1. TaMoSe4 (#187): ML-r2SCAN+rVV10 vibrational free energy (100 K) 29.9 meV/atom